| crystal | space group | case | method | remark | result |
|---|---|---|---|---|---|
| Cd4Se3S | Pmn21 | interstitial H | an ML model of the study of a defect (r²SCAN, against HSE06's band edges) | further charges may be stable | E_form (mid-gap Fermi level, growth conditions favoring the defect) 1.2 eV |
| wurtzite-stannite Cu2HgSiSe4 | - | H in an interstitial position, growth conditions most conducive to defect formation | ML-r²SCAN with HSE06 band edges | further charges may be stable | formation energy with the Fermi level at midgap 1.5 eV |
| Y3GaS6 (yttrium gallium sulfide) | Cmc2_1 | antisite Ga on the S sublattice, growth conditions most conducive to defect formation | ML-r²SCAN with HSE06 band edges | further charges may be stable | formation energy with the Fermi level at midgap 3.4 eV |
| AgAl2AsSe2 | I-4m2 | missing Ag atom, growth conditions most conducive to defect formation | ML-r²SCAN+rVV10 with HSE06 band edges | further charges may be stable | formation energy with the Fermi level at midgap 0.1 eV |
| GeAs4Se7 | P-3m1 | antisite Ge on the Se sublattice | an ML model of the study of a defect (r²SCAN+rVV10, against HSE06's band edges) | further charges may be stable | E_form (mid-gap Fermi level, growth conditions favoring the defect) 0.9 eV |
| auric sulfide (Au2S3) | P6_1 | native Au interstitial, growth conditions most conducive to defect formation | ML-r²SCAN with HSE06 band edges | further charges may be stable | formation energy with the Fermi level at midgap 0.8 eV |
| Cu2InAlTe4 (copper indium aluminum telluride) | I-42m | Sn substitutional on In, growth conditions most conducive to defect formation | ML-r²SCAN+rVV10 with HSE06 band edges | further charges may be stable | formation energy with the Fermi level at midgap 0.6 eV |
| BiVO4 | Pbcn | Si on V's site, in the growth that favours it most | ML-r²SCAN with HSE06 band edges | further charges may be stable | formation energy with the Fermi level at midgap 0.5 eV |
| Sr3In2P4 | Pnnm | V on In's site, in the growth that favours it most | ML-r²SCAN+rVV10 with HSE06 band edges | further charges may be stable | formation energy with the Fermi level at midgap 1.0 eV |
| Ca5Sn2As6 | Pbam | Ca on Sn's site, in the growth that favours it most | ML-r²SCAN+rVV10 with HSE06 band edges | further charges may be stable | formation energy with the Fermi level at midgap 1.3 eV |
| Mg2ScAlO5 (magnesium scandium aluminum oxide) | Ima2 | missing Sc atom, growth conditions most conducive to defect formation | ML-r²SCAN with HSE06 band edges | further charges may be stable | formation energy with the Fermi level at midgap 1.9 eV |
| Cs3KHf2O6 | P-1 | interstitial H | an ML model of the study of a defect (r²SCAN, against HSE06's band edges) | further charges may be stable | E_form (mid-gap Fermi level, growth conditions favoring the defect) 0.7 eV |
| Na2BiSbSe4 | P2_1/m | antisite Sb on the Bi sublattice, growth conditions most conducive to defect formation | ML-r²SCAN with HSE06 band edges | further charges may be stable | formation energy with the Fermi level at midgap 0.0 eV |
| Ag2CuVO4 (silver copper vanadium oxide) | P1 | Ni in an interstitial position | an ML model of the study of a defect (r²SCAN, against HSE06's band edges) | further charges may be stable | E_form (mid-gap Fermi level, growth conditions favoring the defect) 2.3 eV |
| PbTiCl6 (lead titanium chloride) | P-1 | Na in an interstitial position | an ML model of the study of a defect (r²SCAN+rVV10, against HSE06's band edges) | further charges may be stable | E_form (mid-gap Fermi level, growth conditions favoring the defect) -0.5 eV |
| BaSr2As2 (barium strontium arsenide) | P-3m1 | native Ba interstitial, growth conditions most conducive to defect formation | ML-r²SCAN+rVV10 with HSE06 band edges | further charges may be stable | formation energy with the Fermi level at midgap 0.7 eV |
| CdZn4Te4S | Imm2 | missing Zn atom, growth conditions most conducive to defect formation | ML-r²SCAN+rVV10 with HSE06 band edges | further charges may be stable | formation energy with the Fermi level at midgap 0.6 eV |
| CdIn2SnAs4 | I-42m | interstitial H | an ML model of the study of a defect (r²SCAN, against HSE06's band edges) | further charges may be stable | E_form (mid-gap Fermi level, growth conditions favoring the defect) 1.1 eV |
| Rb2GeO3 | Cmc2_1 | native Rb interstitial, growth conditions most conducive to defect formation | ML-r²SCAN with HSE06 band edges | further charges may be stable | formation energy with the Fermi level at midgap 0.5 eV |
| La5Si2O8(SeO3)3F | P-1 | missing La atom, growth conditions most conducive to defect formation | ML-r²SCAN with HSE06 band edges | further charges may be stable | formation energy with the Fermi level at midgap 1.3 eV |
| AgInSnSe4 (silver indium tin selenide) | I-4 | H in an interstitial position | an ML model of the study of a defect (r²SCAN, against HSE06's band edges) | further charges may be stable | E_form (mid-gap Fermi level, growth conditions favoring the defect) 1.1 eV |
| spodumene (LiAlSi2O6) | - | missing Li atom, growth conditions most conducive to defect formation | ML-r²SCAN with HSE06 band edges | further charges may be stable | formation energy with the Fermi level at midgap -0.4 eV |
| Sr3Zr2O7 | I4/mmm | Zr on Sr's site, in the growth that favours it most | ML-r²SCAN with HSE06 band edges | further charges may be stable | formation energy with the Fermi level at midgap -1.5 eV |
| La3SbO6 | R-3 | Na in an interstitial position | an ML model of the study of a defect (r²SCAN, against HSE06's band edges, with one trapped carrier's self-interaction removed) | further charges may be stable | E_form (mid-gap Fermi level, growth conditions favoring the defect) 1.7 eV |
| Sr3MgPtO6 (strontium magnesium platinum oxide) | R-3c | C substitutional on O, growth conditions most conducive to defect formation | ML-r²SCAN with HSE06 band edges | further charges may be stable | formation energy with the Fermi level at midgap 7.6 eV |
| tantala (Ta2O5) | C2/m | W substitutional on Ta, growth conditions most conducive to defect formation | ML-r²SCAN with HSE06 band edges | further charges may be stable | formation energy with the Fermi level at midgap -0.1 eV |
| Li2Co(CO3)2 | Fdd2 | C vacancy | an ML model of the study of a defect (r²SCAN, against HSE06's band edges, with one trapped carrier's self-interaction removed) | further charges may be stable | E_form (mid-gap Fermi level, growth conditions favoring the defect) 3.1 eV |
| Ca3SnO | Pm-3m | Li on Ca's site, in the growth that favours it most | ML-r²SCAN with HSE06 band edges | further charges may be stable | formation energy with the Fermi level at midgap 0.0 eV |
| Bi3SbO7 | P-1 | missing O atom, growth conditions most conducive to defect formation | ML-r²SCAN with HSE06 band edges | further charges may be stable | formation energy with the Fermi level at midgap 0.6 eV |
| Ag3SbS4 | Pmn2_1 | Si substitutional on Sb | an ML model of the study of a defect (r²SCAN, against HSE06's band edges) | further charges may be stable | E_form (mid-gap Fermi level, growth conditions favoring the defect) 0.4 eV |
| MgZn4O5 (magnesium zinc oxide) | I-4m2 | missing Mg atom, growth conditions most conducive to defect formation | ML-r²SCAN with HSE06 band edges | further charges may be stable | formation energy with the Fermi level at midgap 3.9 eV |
| CaAl2SiS6 | P1 | O in an interstitial position | an ML model of the study of a defect (r²SCAN, against HSE06's band edges) | further charges may be stable | E_form (mid-gap Fermi level, growth conditions favoring the defect) 1.6 eV |